Estimates, from a fitted model

Columns: ML-estimated total thermal conductivity [W/m·K]; ML-estimated characteristic Debye temperature [kelvin]; ML-estimated Knoop hardness [GPa]; ML-estimated modulus of rigidity [GPa]; ML-estimated volume per atom [Å³]
Er$_{0.02}$Dy$_{0.98}$VO$_{4}$ | 7.5 420 6.6 52 13.4
Ni(BrO3)2 | 2.98 290 3.2 21 14.0
Rb$_{2}$Tl$_{4}$AgAsS$_{6}$ | 0.321 140 0.66 9 28
C$_{6}$Br$_{6}$ | 2.70 170 1.3 6.4 21
Hg$_{0.69}$Mn$_{0.31}$Te (F-43m) | 0.82 140 0.65 14 32
Cu$_{3}$AsSe$_{3}$ | 0.70 180 1.9 13 20
TeSe$_{2}$O$_{9}$ | 4.14 260 3.1 18 14.6
TlPS2 | 1.13 160 0.55 9 25
Ag$_{3}$PIBr$_{9}$ | 0.264 110 0.80 5.7 30
Sc$_{0.93}$Lu$_{0.07}$BO$_{3}$ | 15.9 670 8 77 10.3
ZnGeF6 | 4.56 370 3.2 31 12.1
EuCO$_{3}$ | 3.03 360 4.6 34 13.0
CuCo$_{0.16}$Sn$_{1.84}$S$_{4}$ | 1.31 270 2.6 26 21
LuTiNbO$_{6}$ | 2.26 460 7.8 74 11.7
AgZn$_{2}$ | 106 280 2.1 32 15.5
AgPb2Cl5 | 0.381 150 0.38 11 25
Na2YScF8 | 3.37 420 2.5 31 12.4
RbLu(CrO4)2 | 2.60 260 3.7 18 16.2
AgSbGeO | 5.2 180 2.8 16 21
Hf0.3Zr0.7SiO4 | 9.6 670 17 100 11.0
Ca1.008Mg0.9742Ni0.0098Fe0.005Mn0.003C2O6 (R-3) | 5.8 580 3.8 48 10.6
BaSc$_{2}$Se$_{4}$ | 1.54 260 2.9 31 26
ZnGeSe$_{3}$ | 1.74 220 2.6 18 24
Na$_{2}$NiS$_{8}$Sn$_{3}$ | 1.13 240 1.7 18 23